Surrogate-model predictions

Task: estimate the estimated r2SCAN+rVV10 result for the Sb₂Te(0001) (P3̄m1)/Ni₂Si(101) (Pnma) interface.
Answer: work of separation 1.49 J/m²

Q: What does estimated r2SCAN+rVV10 give for the RbSmS₂(101̄4) (R3̄m)/Mg₃Sb₂(0001) (P3̄m1) interface?
A: The work of separation is 0.85 J/m².

Task: estimate the estimated r2SCAN+rVV10 result for Sn(100) deposited on YTaO₄(010) (remark: this method failed a lab check: a work of adhesion's change between two substrates).
Answer: work of separation 0.44 J/m²

Q: What does estimated r2SCAN+rVV10 give for the V₃Si(110) (Pm3̄n)/MgAu(100) (Pm3̄m) interface?
A: The work of separation is 3.36 J/m².

Task: estimate the estimated r2SCAN+rVV10 result for the Si₃N₄(101̄0) (P6₃/m)/CaI₂(0001) (P3̄m1) interface.
Answer: work of separation 0.25 J/m²

Q: What does estimated r2SCAN+rVV10 give for the KLuS₂(101̄4) (R3̄m)/BaAgP(112̄0) (P6₃/mmc) interface?
A: The work of separation is 0.7 J/m².

Q: What does estimated r2SCAN+rVV10 give for the V₃S(101) (I4̄2m)/SrPd₅(112̄1) (P6/mmm) interface?
A: The work of separation is 3.74 J/m².

Task: estimate the estimated r2SCAN+rVV10 result for the HoAs(100) (Fm3̄m)/LaCu₂(101̄1) (P6/mmm) interface.
Answer: work of separation 1.62 J/m²